Estimated by a model fitted to DFT

| Compound | Space group | System | Theory | Remark | Result |
|---|---|---|---|---|---|
| monoclinic HfO2 | P21/c | Na on Hf's site next to Y on Hf's site | estimated HSE | shallow levels aren't counted | (+1/0) CTL above the VBM 0.49 eV |
| diamond (C) | - | nearest-neighbor Cuᵢ–Si_C pair | ML-estimated HSE | shallow levels aren't counted | (+1/0) CTL above the VBM 3.35 eV |
| alpha-quartz SiO₂ | - | nearest-neighbor Ga_Si–Ca_Si pair | ML-HSE | shallow levels aren't counted | (0/-1) CTL above the VBM 2.31 eV |
| α-Al2O3 | R-3c | Ga on Al's site next to La on Al's site | surrogate HSE | shallow levels aren't counted | (+1/0) CTL above the VBM 0.87 eV |